Values estimated by a neural network for real and hypothetical materials (not calculations).

Crystal  Symmetry  Functional  √⟨v_F²⟩ [×10⁵ m/s]
LaYAsTe  R3m  ML-r2SCAN+rVV10  5.9
Ba7LaGa7Si8SbPd16  Pbcm  ML-r2SCAN meta-GGA  3.6
TaNiNb₄  Cmmm  ML-r2SCAN meta-GGA  4.1
Ta₆V₄Ga₅Rh₅  P4  ML-r2SCAN meta-GGA  2.5
La₂ScSe₆  P6/mmm  ML-r2SCAN meta-GGA  9
PdCrCO₆  P4₂nm  ML-r2SCAN meta-GGA  1.1
La₂Hf₃Zr₁₄C₉  I4/m  ML-r2SCAN meta-GGA  2.4
Sc₂NiIr₃Al₂  P3m1  ML-r2SCAN meta-GGA  4.1
LaIrGe  P2₁3  ML-r2SCAN meta-GGA  4.5
Hf₄Zr₂C₅  C2/m  ML-r2SCAN meta-GGA  5.5
Y₆CoSe₄  Cmcm  ML-r2SCAN meta-GGA  2.9
Ca₅Al  P6̄2m  ML-r2SCAN meta-GGA  3.4
Y₄FeAl₃  Pmm2  ML-r2SCAN meta-GGA  2.8
Sr₄Ca₅Y  P4/mmm  ML-r2SCAN meta-GGA  3.1
La₂BaIr₃Ge₄  P4̄m2  ML-r2SCAN meta-GGA  4.0
Y₂RuIr₃  R3̄m  ML-r2SCAN meta-GGA  3.6
YCuZnAl2  I-4m2  ML-r2SCAN meta-GGA  8
BaLaAu₂Al₂  P3̄m1  ML-r2SCAN meta-GGA  4.2
Zr₂Al₂In₃Pt₂  C2/m  ML-r2SCAN meta-GGA  5.1
La₃YGa₁₁Pd₄Pt₃₃  Cmm2  ML-r2SCAN meta-GGA  3.2
Ca₃RhAu₂  Cmmm  ML-r2SCAN meta-GGA  7.1
Ti₁₃Ga₅Cu₂NiSn₂  R3̄m  ML-r2SCAN meta-GGA  1.7
Pd₂Pt₃Ge₂  C2/m  ML-r2SCAN meta-GGA  6.3
MgCuGe₂As₄  I4̄  ML-r2SCAN meta-GGA  4.1